Machine-learning estimates, not calculations

## diamond cubic Si in Fd-3m, Y on Si's site next to interstitial Co
surrogate DFT-HSE06 results
remark: shallow levels aren't counted
transition level ε(1+/0) measured from the VBM: 0.29 eV

## sapphire (aluminium oxide), (Br(O)–O(i)) defect complex
ML-DFT-HSE06 results
remark: shallow levels aren't counted
transition level ε(2+/1+) measured from the VBM: 0.87 eV

## gallium(III) nitride (GaN), (Mn(Ga)–P(N)) defect complex
ML-estimated DFT-HSE06 results
remark: shallow levels aren't counted
transition level ε(1+/0) measured from the VBM: 1.03 eV

## monoclinic HfO2 in P21/c, Li on Hf's site next to P on O's site
ML-DFT-HSE06 results
remark: shallow levels aren't counted
transition level ε(6+/4+) measured from the VBM: 0.81 eV